To the reader: each result here is what a machine-learned model estimates the named functional would give, not a calculation or measurement. Some random noise has been added.

This section concerns CuAu (101) deposited over 5.9e14 atoms/cm² of B on TiSi2 (111) (C54 type) (remark: not checked against measurements), whose work of separation (relaxed separated slabs minus the joined interface, per unit area, with the impurity on its preferred side) in ML-predicted r²SCAN is 1.8 J m-2.
Entry for the Ag (111)/Al2O3 (0001) (corundum type) interface with F at 4.4 atoms per nm² (remark: this method failed a lab check: a work of adhesion's change between two substrates): ML-predicted r2SCAN+rVV10 work of separation (relaxed, with the impurity staying on whichever surface gives the lower energy) = 1.2 J m-2.
Method: ML-predicted r²SCAN; property: relaxed separation work (lower of the values for leaving the impurity on the film or on the substrate); structure: Sb (0001) on monazite-type LaPO4 (010) with 5.4 atoms/nm² of S trapped beneath the film (remark: not checked against measurements); value: 0.2 J m-2.
Result for rutile-type RuO2 (110) covered first with 2/3 ML of O and then with Cu (111) (remark: not checked against measurements), ML-predicted r²SCAN level, relaxed work of separation (cost per unit area of detaching the film, with the impurity on the more favourable face): about 1.55 J m-2.
When the RuAl (110)-on-Sr-terminated orthorhombic perovskite-type SrZrO3 (101) interface carrying 4.5 Ti atoms per square nanometre (remark: this method failed a lab check: a work of adhesion's change between two substrates) is treated with ML-predicted r2SCAN+rVV10, the relaxed work of separation (cost per unit area of detaching the film, with the impurity on the more favourable face) is about 2.1 J m-2.
The value we adopt for the ML-predicted r2SCAN+rVV10 relaxed work of separation (cost per unit area of detaching the film, with the impurity on the more favourable face) of W (110) bonded to rock salt-type ZrC (001) with S impurities at 1.2e15 cm⁻² in between (remark: this method has passed no lab check, and failed one on pairs that react) is 1.36 J m-2.
Note on an overlayer of In (101) on CrB-type NbB (010) with N at 4.4 atoms per nm² at the buried interface (remark: not checked against measurements): relaxed interfacial work of separation with ML-predicted r²SCAN is about 1.15 J m-2.
